Machine-learning estimates, not calculations

| Formula | Theory | Remark | Result |
|---|---|---|---|
| I41/amd YSi2(001) on Pnma Ru4Si3(001) | ML-estimated r2SCAN+rVV10 | - | ideal work of separation (W$_{sep}$) 3.52 J/m² |
| Ru (0001)/α-cristobalite-type SiO$_2$ (001) stack | ML-estimated r2SCAN+rVV10 | this method failed a lab check: a work of adhesion's change between two substrates | separation work 2.11 J/m² |
| ScGe$_2$ (010)/La$_2$BiO$_2$ (103) | ML-estimated r2SCAN+rVV10 | - | ideal work of separation (W$_{sep}$) 1.43 J/m² |
| I4/mmm Pr2O2Te(103) on F-43m LuNiSb(110) | ML-estimated r2SCAN+rVV10 | - | ideal work of separation (W$_{sep}$) 1.17 J/m² |